Output of a DFT surrogate for real and hypothetical materials.

We ran ML-DFT-HSE06 on a (100)-oriented Co₂V₂O₇ surface (space group C2/m) (from the bulk band edges) and found that its conduction band minimum below the vacuum level is 5.51 eV. When the (010) surface of BaMnFeF7 (space group P21/c) (from the bulk band edges) is calculated with ML-DFT-HSE06, the conduction band minimum below the vacuum level is 4.25 eV. When the (310) surface of Ac2CrO6 (space group C2/c) (from the bulk band edges) is calculated with ML-DFT-HSE06, the conduction band minimum below the vacuum level is 3.82 eV. We ran ML-r2SCAN+rVV10 on a (001)-oriented K₃BiP₂S₈ surface (space group P2₁) (from the bulk band edges) and found that its conduction band minimum below the vacuum level is 2.63 eV. We ran ML-r2SCAN+U on a (100)-oriented SrInF₄ surface (space group I4/mcm) (from the bulk band edges) and found that its conduction band minimum below the vacuum level is 3.70 eV. We ran ML-DFT-HSE06 on a (001)-oriented AuCuSc₂Se₄ surface (space group I4̄2m) (from the bulk band edges) and found that its conduction band minimum below the vacuum level is 4.43 eV. We ran ML-DFT-r2SCAN on the (010) surface of Lu21Bi3Te4O48 (space group P-1) (from the bulk band edges) and found that its conduction band minimum below the vacuum level is 3.02 eV. We ran ML-DFT-r2SCAN on a (010)-oriented La₉Sc₇O₂₄ surface (space group P1̄) (from the bulk band edges) and found that its conduction band minimum below the vacuum level is 0.28 eV. We ran ML-DFT-r2SCAN on a (010)-oriented ordered Ca₀.₂₅Sr₀.₇₅O surface (space group Cmmm) (from the bulk band edges) and found that its conduction band minimum below the vacuum level is 0.04 eV. When a (101̄1)-oriented AgInO₂ surface (space group P6₃/mmc) (from the bulk band edges) is calculated with ML-DFT-HSE06, the conduction band minimum below the vacuum level is 3.96 eV. We ran ML-DFT-HSE06 on a (110)-oriented AsIrS surface (space group P2₁3) (from the bulk band edges) and found that its conduction band minimum below the vacuum level is 3.63 eV. We ran ML-DFT-r2SCAN on a (130)-oriented B₄O₃N₂ surface (space group Fmm2) (from the bulk band edges) and found that its conduction band minimum below the vacuum level is 2.32 eV. When a (110)-oriented Ba₆ZrS₈ surface (space group Fm3̄m) (from the bulk band edges) is calculated with ML-DFT-r2SCAN, the conduction band minimum below the vacuum level is 1.98 eV. When the (010) surface of K3LiP2O7 (space group C2221) (from the bulk band edges) is calculated with ML-DFT-HSE06, the conduction band minimum below the vacuum level is -1.19 eV. When the (11-1) surface of YTaO4 (space group P2/c) (from the bulk band edges) is calculated with ML-DFT-r2SCAN, the conduction band minimum below the vacuum level is 2.96 eV. When the (11-1) surface of CaP2 (space group P21/c) (from the bulk band edges) is calculated with ML-DFT-HSE06, the conduction band minimum below the vacuum level is 2.70 eV. When the (001) surface of NaMg4P3 (space group P4/mmm) (from the bulk band edges) is calculated with ML-DFT-r2SCAN, the conduction band minimum below the vacuum level is 1.66 eV. When the (201) surface of LaAs (space group P-4b2) (from the bulk band edges) is calculated with ML-DFT-r2SCAN, the conduction band minimum below the vacuum level is 3.31 eV. When the (100) surface of Na2Mg(NO3)4 (space group P21/c) (from the bulk band edges) is calculated with ML-DFT-HSE06, the conduction band minimum below the vacuum level is 3.00 eV. When the (210) surface of Li2CdSnS4 (space group Pm-3m) (from the bulk band edges) is calculated with ML-r2SCAN+rVV10, the conduction band minimum below the vacuum level is 4.53 eV. When the (120) surface of Cu2MnSiO4 (space group Pmn21) (from the bulk band edges) is calculated with ML-DFT-r2SCAN, the conduction band minimum below the vacuum level is 3.82 eV. When the (110) surface of Lu2Th2O7 (space group C2/m) (from the bulk band edges) is calculated with ML-DFT-HSE06, the conduction band minimum below the vacuum level is 1.28 eV. When a (311̄)-oriented Cs₂GeS₃ surface (space group C2/m) (from the bulk band edges) is calculated with ML-r2SCAN+rVV10, the conduction band minimum below the vacuum level is 1.99 eV. When a (100)-oriented Ag₂TlSnSe₂S₂ surface (space group C2) (from the bulk band edges) is calculated with ML-r2SCAN+rVV10, the conduction band minimum below the vacuum level is 5.08 eV.